Estimates, from a fitted model

Likewise, R-3m Ba<sub>2</sub>NiSO<sub>6</sub> possesses an ML-estimated maximum zone-centre phonon frequency of 1173 cm⁻¹.
Hint: Ba<sub>6</sub>Cl<sub>4</sub>O<sub>2</sub> has an ML-estimated highest phonon frequency of 237 cm⁻¹.